Rough figures, taken from calculations and perturbed at random

| Crystal | System | Functional | Complex binding energy, F_O(0) + Lu_Hf(-1) → F_O–Lu_Hf(-1) [eV] |
|---|---|---|---|
| baddeleyite-type HfO2 | F_O-Lu_Hf pair | approximate HSE06 | 0.55 |